Estimates, from a fitted model

Using CuAgF3? Its ML-estimated second-order elastic constant C11 is 60 gigapascals. Note that the room-temperature ML-estimated C11 of Cu6Re2ON6 is 158 GPa. A: RhB2 has an ML-estimated elastic constant C11 of 380 GPa.